Surrogate-model predictions

Formula  Space group  Case  Functional  Remark  Result
θ-Al2O3  C2/m  Sr on Al's site next to interstitial Be  ML-predicted HSE  shallow levels aren't counted  transition level above valence band (+2/+1) 0.25 eV
wurtzite GaN  P63mc  Sc on Ga's site next to interstitial N  estimated HSE  shallow levels aren't counted  transition level above valence band (+2/+1) 0.4 eV
A-type La2O3  -  N_O–Te_O  surrogate HSE  shallow levels aren't counted  transition level above valence band (+1/-1) 2.67 eV
c-boron nitride  -  Nb substitutional on B next to a Zn substitutional on B  surrogate HSE  shallow levels aren't counted  transition level above valence band (+1/0) 3.43 eV
beta-Ga2O3  No. 12  La_Ga–O_i  ML-predicted HSE  shallow levels aren't counted  transition level above valence band (+2/+1) 0.62 eV
InP (indium phosphide)  -  F_P–Nb_In  estimated HSE  shallow levels aren't counted  transition level above valence band (+1/0) 0.99 eV
diamond cubic Si  Fd-3m  Sb on Si's site next to interstitial Mn  ML-estimated HSE  shallow levels aren't counted  transition level above valence band (+2/+1) 0.66 eV
tungstenite (WS2)  No. 194  As_W–F_i  surrogate HSE  shallow levels aren't counted  transition level above valence band (-1/-2) 0.67 eV
AlN (aluminum nitride)  -  As_N–Mn_Al  ML-HSE  shallow levels aren't counted  transition level above valence band (+2/+1) 1.19 eV
cubic Y2O3  -  Mo_Y–Be_i  surrogate HSE  shallow levels aren't counted  transition level above valence band (0/-1) 4.87 eV
fluorite CaF2  -  Vac_F–Mn_i  ML-estimated HSE  shallow levels aren't counted  transition level above valence band (+4/+3) 2.1 eV
beta-Si3N4  No. 176  Na_i–O_i  ML-predicted HSE  shallow levels aren't counted  transition level above valence band (+1/-1) 1.73 eV
rhombohedral LaAlO3  -  N_O–Na_Al  estimated HSE  shallow levels aren't counted  transition level above valence band (-2/-3) 2.76 eV
cubic BAs  -  La_B–Si_As  ML-HSE  shallow levels aren't counted  transition level above valence band (0/-1) 0.39 eV
4H-SiC  P63mc  Te on Si's site next to interstitial vanadium (V, which isn't a vacancy)  estimated HSE  shallow levels aren't counted  transition level above valence band (+4/+3) 0.58 eV
HfSiO4  I41/amd  P on O's site next to interstitial K  ML-HSE  shallow levels aren't counted  transition level above valence band (+4/+2) 1.72 eV
monoclinic ZrO2  -  C_Zr–Cl_O  estimated HSE  shallow levels aren't counted  transition level above valence band (-1/-3) 4.44 eV
ZrSiO4  I41/amd  Hf on Zr's site next to Hf on Zr's site  surrogate HSE  shallow levels aren't counted  transition level above valence band (-1/-2) 6.28 eV
HfZrO4  Pc  B on Hf's site next to La on Zr's site, an ordered alloy  estimated HSE  shallow levels aren't counted  transition level above valence band (+1/0) 0.71 eV
α-quartz SiO2  P3221  Mg on Si's site next to P on O's site  surrogate HSE  shallow levels aren't counted  transition level above valence band (+1/0) 3.67 eV
rutile GeO2  P42/mnm  Ta on Ge's site next to interstitial Cu  estimated HSE  shallow levels aren't counted  transition level above valence band (+1/0) 3.59 eV
GaAs (gallium arsenide)  -  Li_Ga–Vac_Ga  estimated HSE  shallow levels aren't counted  transition level above valence band (-1/-2) 0.66 eV
C  No. 227  O_C–Sb_C  estimated HSE  shallow levels aren't counted  transition level above valence band (+2/+1) 0.22 eV
rutile SnO2  P42/mnm  Mg on Sn's site next to interstitial Fe  ML-predicted HSE  shallow levels aren't counted  transition level above valence band (+1/0) 1.65 eV
2H-MoS2  -  Ga_Mo–S_i  estimated HSE  shallow levels aren't counted  transition level above valence band (-1/-2) 1.24 eV
wurtzite BeO  No. 186  I_O–Ti_Be  ML-HSE  shallow levels aren't counted  transition level above valence band (-1/-2) 8.58 eV
ferroelectric orthorhombic HfO2  -  Sr_Hf–W_Hf  estimated HSE  shallow levels aren't counted  transition level above valence band (-6/-8) 5.96 eV
tetragonal SnO  -  Fe_Sn–Na_Sn  ML-predicted HSE  shallow levels aren't counted  transition level above valence band (+1/0) 0.08 eV
2H-WSe2  No. 194  Re_W–Cu_i  ML-estimated HSE  shallow levels aren't counted  transition level above valence band (+2/+1) 0.62 eV
MgO (magnesium oxide)  -  Al_Mg–C_Mg  surrogate HSE  shallow levels aren't counted  transition level above valence band (+3/+1) 3.87 eV
GaP (gallium phosphide)  -  Li_Ga–Zn_Ga  surrogate HSE  shallow levels aren't counted  transition level above valence band (-2/-3) 1.1 eV
bixbyite In2O3  No. 206  N_O–S_O  ML-predicted HSE  shallow levels aren't counted  transition level above valence band (+3/+1) 1.49 eV